Q: What does ML-HSE06 hybrid DFT give for amorphous Si44Al34Ti22 oxynitride with 32% N (remark: a learned potential made the glass)?
A: The predicted band gap (tail states included) is 3.14 eV.

Task: estimate the ML-HSE06 hybrid DFT result for the H_i defect in barium zirconium sulfide (Pnma) (remark: further charges may be stable).
Answer: (+/0) charge transition level above the VBM 1.85 eV

Task: estimate the ML-r2SCAN+rVV10 with HSE06 band edges result for Im-3m Na(100) on Fm-3m SrS(100) (remark: this method failed a lab check).
Answer: n-SBH 0.29 eV

Task: estimate the ML-r2SCAN with HSE06 band edges result for the O_i defect in NaDyO2 (sodium dysprosium oxide) (C2/c) (under the most favorable growth conditions for the defect) (remark: further charges may be stable).
Answer: defect formation enthalpy with the Fermi energy at midgap 1.88 eV

Task: estimate the ML-r2SCAN meta-GGA result for CsK3Zn2Sn2 intermetallic (Pm).
Answer: conduction-band effective mass 0.82 m0

Q: What does ML-r2SCAN meta-GGA give for the (201) facet of FeNb2S4 (iron niobium sulfide) (C2/m)?
A: The work function is 4.71 eV.

Q: What does ML-r2SCAN+rVV10 give for C2H2RbN9 (P2_1/c)?
A: The conduction-band effective mass is 15.7 m0.

Q: What does ML-r2SCAN meta-GGA give for Bi12NbO20 (bismuth niobium oxide) (I23)?
A: The resistivity ρ at 300 K is 86 uOhm cm.

Q: What does ML-r2SCAN+rVV10 give for the Vac_Sr× defect in Sr4Hf3ZrU4S24 (R-3m) (in the strontium-rich limit)?
A: The E_form is 7.26 eV.

Task: estimate the ML-r2SCAN+rVV10 result for the (20-1) facet of GdPSeS3 (P2_1/m).
Answer: surface energy per unit area 0.23 J/m^2

Q: What does ML-r2SCAN+U give for Cu2VO4(OH) (P212121) (at 300 K)?
A: The lattice thermal conductivity without isotope scattering is 2.26 W/(m·K).

Q: What does ML-r2SCAN+rVV10 with HSE06 band edges give for P63/mmc Ru(10-10) on P42/mnm TiO2(100) (remark: this method failed a lab check)?
A: The n-SBH is 0.64 eV.